La₉V₃Ga₃B₄P₃Ru₁₃ (P2₁/m, #11); ML-r²SCAN; N(EF): 0.44 per eV per atom